- In$_{6}$Zn$_{3}$Te$_{2}$SeS$_{9}$ (R3m, rhombohedral): ML-r2SCAN+rVV10 and r2SCAN highest LO frequency of the IR-active modes 343 cm^-1
- Ga$_{4}$IrSc$_{5}$ (P4/mmm, tetragonal): ML-r2SCAN meta-GGA predicted band gap including spin-orbit coupling 0.0 eV
- Al$_{2}$Ti$_{3}$NbP$_{6}$O$_{24}$ (P1, triclinic): ML-r2SCAN+U theoretical minimum κ$_{L}$ 1.6 W/m-K
- Ta2Fe3CoW6S24 (P-6m2): ML-r2SCAN meta-GGA ferromagnetic stabilization energy relative to the lowest competing magnetic order -62 meV per magnetic atom
- In$_{3}$PtRh$_{2}$ (P$\bar{3}$m1, trigonal): ML-r2SCAN meta-GGA g(E$_{F}$) 0.58 per eV per atom
- AcCuGdO6 (P3): ML-r2SCAN meta-GGA electron DOS mass m$_{de}$ 8 m0
- Bi$_{2}$Pd$_{2}$Ca (P2$_{1}$/m, monoclinic): ML-r2SCAN meta-GGA best-axis ρλ 16 ×10⁻¹⁶ Ω m²
- Cs3LaTb2O6 (C2/m): ML-HSE06 hybrid DFT (remark: 4f levels left out) predicted lowest direct energy gap with spin–orbit effects 4.2 eV
- P4/mcc NbTe4(100) on Pnma YAlO3(001): ML-r2SCAN+rVV10 closest atomic contact across the interface 2.7 angstrom
- γ-brass Zn$_{11}$Ni$_{2}$: ML-r2SCAN meta-GGA C$_{12}$ 74 GPa
- Ag$_{4}$RuSc$_{5}$ (P4/mmm, tetragonal): ML-r2SCAN meta-GGA interconnect figure of merit ρλ 12 ×10⁻¹⁶ Ω m²
- La$_{2}$SrSe$_{4}$ (I$\bar{4}$2d, tetragonal): ML-r2SCAN+rVV10 and r2SCAN highest electromechanical coupling constant K² (thickness mode) 0.6 %